Surrogate-model predictions

cubic Fe(111) on monoclinic Ni3Sn4(001) by ML-predicted r2SCAN+rVV10 => work of separation 3.12 J/m²
hexagonal NbN(10-11) on orthorhombic ZrGe2(010) by ML-predicted r2SCAN+rVV10 => work of separation 3.68 J/m²
cubic CoSi(100) on tetragonal Co2B(101) by ML-predicted r2SCAN+rVV10 => work of separation 4.03 J/m²
orthorhombic AuSn4(001) on hexagonal MnTe(10-10) by ML-predicted r2SCAN+rVV10 (remark: this method failed a lab check: work of separation) => work of separation 0.7 J/m²